Estimated by a model fitted to DFT

* α-quartz SiO2 (P3_221), pair made of tellurium on the oxygen site and phosphorus on the silicon site: estimated HSE06 (remark: shallow levels aren't counted) E(+/−) - E_VBM 5.43 eV
* bixbyite In2O3 (Ia-3), Cl on O's site next to interstitial Co: surrogate HSE06 (remark: shallow levels aren't counted) E(3+/2+) - E_VBM 1.52 eV
* rutile GeO2 (P4_2/mnm), pair made of sulfur on the oxygen site and beryllium on the germanium site: ML-HSE06 E_bind (energy released on pairing) for neutral pair from neutral constituents 2.66 eV
* 4H-SiC, pair made of scandium on the silicon site and oxygen on the carbon site: estimated HSE06 E_bind (energy released on pairing) for (O_C-Sc_Si)[+] formed from O_C[2+] + Sc_Si[−] 2.41 eV
* C (Fd-3m), As on C's site next to Sr on C's site: ML-predicted HSE06 (remark: shallow levels aren't counted) E(0/−) - E_VBM 3.15 eV
* rhombohedral perovskite LaAlO3, pair made of lithium on the aluminum site and germanium on the lanthanum site: estimated HSE06 E_bind (energy released on pairing) for (Ge_La-Li_Al)[2+] formed from Ge_La[+] + Li_Al[+] 0.88 eV
* zinc-blende Si0.5Ge0.5, pair made of fluorine on the silicon site and bismuth on the silicon site, long-range-ordered alloy: ML-estimated HSE06 E_bind (energy released on pairing) for neutral pair from neutral constituents 1.39 eV
* monoclinic HfO2 (P21/c), Na on Hf's site next to Y on Hf's site: ML-estimated HSE06 E_bind (energy released on pairing) for neutral pair from neutral constituents 0.89 eV